A fitted model's guesses for possibly hypothetical materials (not first-principles results)

When Cu on Sn's site in Cu2CdSnTe4 (space group I-42m) (in the growth that favours it most) is calculated with ML-r2SCAN with HSE06 band edges (remark: further charges may be stable), the defect formation energy with EF halfway between the VBM and CBM is 1.07 eV.
When a H interstitial in BAs (boron arsenide) (space group R-3m) is calculated with an ML model of the study of a defect (r2SCAN+rVV10, against HSE06's band edges) (remark: further charges may be stable), the energy of formation of the defect with the Fermi energy at the gap centre, in the growth limit that favours it is 2.53 eV.
We ran an ML model of the study of a defect (r2SCAN, against HSE06's band edges) on a H interstitial in scheelite erbium orthovanadate (remark: further charges may be stable) and found that its energy of formation of the defect with the Fermi energy at the gap centre, in the growth limit that favours it is 0.37 eV.
When a H interstitial in ZnPdF6 (space group R-3) (in the growth that favours it most) is calculated with ML-r2SCAN with HSE06 band edges (remark: further charges may be stable), the defect formation energy with EF halfway between the VBM and CBM is 0.33 eV.
We ran an ML model of the study of a defect (r2SCAN+rVV10, against HSE06's band edges) on interstitial Ag in Sb8Se9S3 (space group P-1) (remark: further charges may be stable) and found that its energy of formation of the defect with the Fermi energy at the gap centre, in the growth limit that favours it is 0.44 eV.
We ran an ML model of the study of a defect (r2SCAN+rVV10, against HSE06's band edges) on an O dopant on a F site in MgHgSF (space group P63mc) (remark: further charges may be stable) and found that its energy of formation of the defect with the Fermi energy at the gap centre, in the growth limit that favours it is 1.03 eV.
When an O monovacancy in Li2W2O7 (lithium ditungstate) (space group Cmce) is calculated with an ML model of the study of a defect (r2SCAN, against HSE06's band edges) (remark: further charges may be stable), the energy of formation of the defect with the Fermi energy at the gap centre, in the growth limit that favours it is 1.30 eV.
When Cl on Te's site in Sc2TeSe2 (space group Immm) (in the growth that favours it most) is calculated with ML-r2SCAN+rVV10 with HSE06 band edges (remark: further charges may be stable), the defect formation energy with EF halfway between the VBM and CBM is 0.26 eV.
When an In dopant on a Ti site in BaMg3TiN4 (space group Cm) (in the growth that favours it most) is calculated with ML-r2SCAN with HSE06 band edges (remark: further charges may be stable), the defect formation energy with EF halfway between the VBM and CBM is 1.07 eV.
We ran an ML model of the study of a defect (r2SCAN, against HSE06's band edges) on a Tb dopant on a W site in WCrO6 (space group Amm2) (remark: further charges may be stable) and found that its energy of formation of the defect with the Fermi energy at the gap centre, in the growth limit that favours it is 4.51 eV.
We ran ML-r2SCAN with HSE06 band edges on N on S's site in Bi4V2S11 (space group P-1) (in the growth that favours it most) (remark: further charges may be stable) and found that its defect formation energy with EF halfway between the VBM and CBM is 2.54 eV.
When a Ti dopant on an In site in NaInTeO (space group Cc) (in the growth that favours it most) is calculated with ML-r2SCAN+rVV10 with HSE06 band edges (remark: further charges may be stable), the defect formation energy with EF halfway between the VBM and CBM is 1.43 eV.
When a H interstitial in SrCa2O3 (space group P-3m1) is calculated with an ML model of the study of a defect (r2SCAN, against HSE06's band edges) (remark: further charges may be stable), the energy of formation of the defect with the Fermi energy at the gap centre, in the growth limit that favours it is 1.26 eV.
When a Zn dopant on a B site in B6AsP5 (space group C2) is calculated with an ML model of the study of a defect (r2SCAN, against HSE06's band edges) (remark: further charges may be stable), the energy of formation of the defect with the Fermi energy at the gap centre, in the growth limit that favours it is 1.88 eV.
We ran ML-r2SCAN+rVV10 with HSE06 band edges on a H interstitial in Sr3Mg2CdZn3Sb6 (space group Pnma) (in the growth that favours it most) (remark: further charges may be stable) and found that its defect formation energy with EF halfway between the VBM and CBM is 1.28 eV.
When a Zr dopant on a Sc site in SrCuScSe2S (space group Cmcm) (in the growth that favours it most) is calculated with ML-r2SCAN with HSE06 band edges (remark: further charges may be stable), the defect formation energy with EF halfway between the VBM and CBM is 0.12 eV.
We ran an ML model of the study of a defect (r2SCAN, against HSE06's band edges, with one trapped carrier's self-interaction removed) on a Nb dopant on a Si site in Cd2Si3Se8 (space group P-4) (remark: further charges may be stable) and found that its energy of formation of the defect with the Fermi energy at the gap centre, in the growth limit that favours it is 1.59 eV.
When a Sn monovacancy in TaMn6SnGeO12 (space group P-1) (in the growth that favours it most) is calculated with ML-r2SCAN with HSE06 band edges (remark: further charges may be stable), the defect formation energy with EF halfway between the VBM and CBM is 1.66 eV.
We ran an ML model of the study of a defect (r2SCAN+rVV10, against HSE06's band edges) on an As dopant on a Se site in WSe2 (tungsten diselenide) (space group P63/mmc) (remark: further charges may be stable) and found that its energy of formation of the defect with the Fermi energy at the gap centre, in the growth limit that favours it is 0.30 eV.
We ran ML-r2SCAN with HSE06 band edges on a Cl dopant on an O site in Sc2O2S (scandium oxysulfide) (space group P63/mmc) (in the growth that favours it most) (remark: further charges may be stable) and found that its defect formation energy with EF halfway between the VBM and CBM is 1.80 eV.
When a S dopant on an O site in ZrO2 (zirconium dioxide) (space group Pbca) (in the growth that favours it most) is calculated with ML-r2SCAN with HSE06 band edges (remark: further charges may be stable), the defect formation energy with EF halfway between the VBM and CBM is 2.13 eV.
We ran ML-r2SCAN with HSE06 band edges on a N monovacancy in C2H5Li2NO6S (space group Pna21) (in the growth that favours it most) (remark: further charges may be stable) and found that its defect formation energy with EF halfway between the VBM and CBM is 2.15 eV.
When La on Hf's site in Hf2ON2 (space group P1) (in the growth that favours it most) is calculated with ML-r2SCAN with HSE06 band edges (remark: further charges may be stable), the defect formation energy with EF halfway between the VBM and CBM is 2.52 eV.
When F on Se's site in CoSb2Se4 (space group C2/m) (in the growth that favours it most) is calculated with ML-r2SCAN with HSE06 band edges (remark: further charges may be stable), the defect formation energy with EF halfway between the VBM and CBM is 0.91 eV.